Surrogate-model predictions

ML-r²SCAN+rVV10 predicts that Fm-3m NiSi2(110) on P-31m PbSb2O6(11-20) (remark: this method failed a lab check: work of separation) has a work of interfacial separation of 2.23 J m⁻². ML-r²SCAN+rVV10 predicts that Rh (111) on V-ended cubic perovskite-type SrVO₃ (001) (remark: this method has passed no lab check, and failed one on pairs that react) has a work of separation (WoS) of 1.85 J m⁻². ML-r²SCAN+rVV10 gives Pnma TiB(101) on P6/mmm BaAg5(0001) a work of interfacial separation of 2.65 J m⁻². ML-r²SCAN+rVV10 predicts that Pt₃Sn (111) on rock salt-type MgO (001) (remark: this method failed a lab check: a work of adhesion's change between two substrates) has a work of separation (WoS) of 0.83 J m⁻². ML-r²SCAN+rVV10 gives Fd-3m C(111) on C2/m Lu2Si2O7(110) a work of interfacial separation of 1.73 J m⁻². ML-r²SCAN+rVV10 gives a film of LaGa₂ (10-12) on Ti₄O₅ (100) a work of interfacial separation of 1.66 J m⁻². ML-r²SCAN+rVV10 gives a film of MoP (10-10) on Os (10-11) a work of interfacial separation of 4.56 J m⁻². ML-r²SCAN+rVV10 predicts that a film of V₃B₄ (001) on Ag₃Sn (100) has a work of interfacial separation of 2.82 J m⁻². ML-r²SCAN+rVV10 predicts that a film of Nb₃Te (110) on Ti (0001) has a work of interfacial separation of 4.57 J m⁻². ML-r²SCAN+rVV10 gives a film of Ta₃Al₂C (110) on Cs₂TeCl₆ (110) (remark: this method failed a lab check: work of separation) a work of interfacial separation of 1.66 J m⁻². ML-r²SCAN+rVV10 predicts that K(110) on MgTiO3(0001) (ilmenite structure) (remark: this method failed a lab check: a work of adhesion's change between two substrates) has a work of separation (WoS) of 1.04 J m⁻². ML-r²SCAN+rVV10 predicts that Al (001) on fluorite-type CdF₂ (111) (remark: this method failed a lab check: a work of adhesion's change between two substrates) has a work of separation (WoS) of 1.03 J m⁻². ML-r²SCAN+rVV10 gives a film of Hf₅Ge₃ (10-11) on HfSe₂ (0001) (remark: this method failed a lab check: work of separation) a work of interfacial separation of 1.34 J m⁻². ML-r²SCAN+rVV10 predicts that Pnma CaTiO3(100) on R-3m Bi2GeTe4(0001) has a work of interfacial separation of 0.28 J m⁻². ML-r²SCAN+rVV10 gives a film of Fe₂O₃ (10-11) on YN (100) a work of interfacial separation of 1.94 J m⁻². ML-r²SCAN+rVV10 gives Os(0001) on Ti-ended Ti2AlN(0001) (211 MAX structure) (remark: this method has passed no lab check, and failed one on pairs that react) a work of separation (WoS) of 5.99 J m⁻².